SrTaLuO6 (P-31c) / ML-DFT-r2SCAN / m_e* 4.8 mₑ
MgUTe2O8 (P-1) / ML-r²SCAN+rVV10 / m_e* 27.6 mₑ